Estimates, from a fitted model

Columns: ML-estimated melting temperature [K]; ML-estimated coefficient of thermal conductivity [W/(cm K)]
Ag3VSe4 is 943 0.0075
Na3Sm3GaAgTe8 is 1177 0.0058
NCl3O is 225 0.012
FeLiS2 is 1153 0.077
Tb3B4 is 2000 0.22
LaF8 is 349 0.014
BaAlSbS is 1499 0.020
EuGa3N4 is 1954 0.14
Cr3Ca8 is 964 0.049
LaSiPd2 is 1588 0.13
CaCs3Br5 is 997 0.0060
TlK2Cl5 (space group No. 62) is 648 0.0078
Au2W is 1767 0.33
NaIn2ReSb2S10 is 978 0.009
YbO2 is 2248 0.058
In0.84Sb0.04Te0.96 is 902 0.0076
TaGe is 1935 0.13
Co2GdBa3Si8 is 1481 0.09
Cu2Rb3Br7 is 671 0.0067
Ba0.9Be0.1Se is 1804 0.017
Sn2Mo is 1492 0.066
FeI3 is 619 0.011
potassium hexachlorohafnate is 1015 0.011
GaRbTe2 (space group No. 15) is 971 0.012
AgAs3 (space group No. 140) is 794 0.014
HgK6Se4 is 1057 0.009
K4Si9 is 1013 0.029
Mn5Tb3O12 (space group No. 230) is 1974 0.033
Ru2Fe6Al4Ba3 is 1308 0.036
O12Ru is 276 0.023
lutetium(III) bromide is 1227 0.015
AlCoSi is 1398 0.23